All values below are estimates from a machine-learned model of what the named method would give, not calculations or measurements. Some random noise has been added.

Entry for the Au_i defect at the Lu5Si3 (relaxed from COD 7222809)/Si(001) interface (remark: an idealized interface): estimated r2SCAN interface segregation energy = about -2.6 eV.
For reference, the estimated HSE06 neutral-pair binding energy (positive when the pair is more stable than its separate neutral parts) for C at an interstitial site directly beside Nb on the Mg sublattice in MgO is 5.8 eV.
For the Cr_i defect taken up by a single Si vacancy in 3C-SiC, the estimated HSE06 defect binding energy (pair and separate parts all uncharged, positive means bound) is 8.8 eV.
In this work, the interfacial segregation energy for the Au interstitial at the interface of Pt2Ge on Si(111) (remark: an idealized interface) at the estimated r2SCAN level is -1.5 eV.
Within the estimated HSE06 approximation, the defect-pair binding energy for Pd occupying one Ge site directly beside a single Ru interstitial in SiGe (remark: all defects neutral) takes the value about 1.2 eV.
The estimated r2SCAN value of the work of separation (relaxed separated slabs minus the joined interface, per unit area, with the impurity on its preferred side) for RuAl(110) deposited over 3.6 S atoms per square nanometre on aluminium diboride-type ScB2(10-11) (remark: not checked against measurements) is about 0.9 J/m2.
The short answer is that the estimated HSE06 binding energy (neutral pair relative to its separate neutral parts, positive if bound) for a single Au atom replacing Al next to one P atom in place of a host N atom in AlN is 2.3 eV.
Next is a film of Au(001) on Ta2B(101) (CuAl2 structure) with 1/2 ML of B at the interface (remark: this method has passed no lab check, and failed one on pairs that react), where estimated r2SCAN+rVV10 puts the work of separation (relaxed, with the impurity staying on whichever surface gives the lower energy) at about 3.0 J/m2.
The estimated r2SCAN value of the bulk-to-interface transfer energy (dopant energy at the best interface site minus that in the semiconductor) for Sb occupying one Ge site at the interface of Ge(110) with an overlayer of Mo3Si (remark: an idealized interface) is -1.2 eV.
For an interface holding C at an areal density of 6.9 nm^-2 between Sn(100) and B-ended aluminium diboride-type HfB2(0001) (remark: not checked against measurements), the relaxed interfacial work of separation expected from estimated r2SCAN is 0.84 J/m².
Here the relaxed adhesion energy (work per area to split the interface, minimized over which surface keeps the impurity) for lithium niobate-type LiTaO3(10-10) coated with Pt(001), with N impurities at 8.5e14 cm⁻² at the boundary (remark: this method failed a lab check: a work of adhesion's change between two substrates) is given by estimated r2SCAN+rVV10 as 0.33 J/m2.
